Estimated by a model fitted to DFT

film of ZnF2(110) [P4_2/mnm] on BAsO4(100) [I-4] by ML-predicted r2SCAN+rVV10 => ideal work of separation 0.4 J m-2